Surrogate-model predictions

surrogate r2SCAN+rVV10 predicts that rhombohedral Ba3Nb2O8(0001)/rhombohedral Ca2Pt3O8(0001) has an ideal work of separation of 1.93 J/m^2.
surrogate r2SCAN+rVV10 predicts that NiAs-type rhodium monotelluride (10-10)/tetragonal iron platinum (001) has an ideal work of separation of 3.06 J/m^2.
surrogate r2SCAN+rVV10 predicts that WC-type molybdenum phosphide (0001)/trigonal SrMg2Sb2(10-11) (remark: this method failed a lab check: work of separation) has an ideal work of separation of 1.93 J/m^2.
surrogate r2SCAN+rVV10 predicts that fluorite-type mercuric fluoride (110)/cubic germanium(110) has an ideal work of separation of 2.4 J/m^2.
surrogate r2SCAN+rVV10 gives Pnma La2TiO5(001) on Cmc21 Cs2Se3(010) an ideal work of separation of 0.6 J/m^2.
surrogate r2SCAN+rVV10 predicts that tetragonal Ta2Se(001)/cation-ordered rock-salt lithium orthoniobate (110) (remark: this method failed a lab check: work of separation) has an ideal work of separation of 0.33 J/m^2.
surrogate r2SCAN+rVV10 predicts that P6/mmm LaCu2(0001) on P-3m1 Er2O2Se(0001) (remark: this method failed a lab check: work of separation) has an ideal work of separation of 1.52 J/m^2.
surrogate r2SCAN+rVV10 gives P63/mmc Ru(0001) on Fm-3m Li2O(111) (remark: this method failed a lab check: work of separation) an ideal work of separation of 0.71 J/m^2.